Estimates from a network trained on simulations for possibly hypothetical materials:

Within ML-r2SCAN+rVV10, O₂H₉BKN [#2] is found to have an average electron effective mass of 0.81 m0.
Ba₂SiTa₂O₇ [#18] was studied in ML-r2SCAN+U, where its average electron effective mass equals 1.19 m0.
GaV₆Sb₃O₂₄ [#146] was studied in ML-r2SCAN+U, where its average electron effective mass equals 3.6 m0.
Within ML-r2SCAN+U, V₃FeSb₃P₃Pb₂O₂₄ [#1] is found to have an average electron effective mass of 21.2 m0.
C14H24Sr2O18 [P-1] was studied in ML-r2SCAN+rVV10, where its average electron effective mass equals 6.4 m0.
Within ML-r2SCAN+U, Mg₂MnSiO₆ [#14] is found to have an average electron effective mass of 2.13 m0.
Cu₇SrTi₈O₂₄ [#44] was studied in ML-DFT-r2SCAN, where its average electron effective mass equals 5.9 m0.
Within ML-r2SCAN+rVV10, CdSiSb2Se7S [P21] is found to have an average electron effective mass of 0.65 m0.
BeH₂I₂ [#15] was studied in ML-r2SCAN+rVV10, where its average electron effective mass equals 0.76 m0.
Within ML-DFT-r2SCAN, AgAu2PS4 [P1] is found to have an average electron effective mass of 0.46 m0.
Cu₃MgF₈ [#1] was studied in ML-DFT-r2SCAN, where its average electron effective mass equals 20.8 m0.
Sr₂Pt₃O₈ [#166] was studied in ML-DFT-r2SCAN, where its average electron effective mass equals 2.17 m0.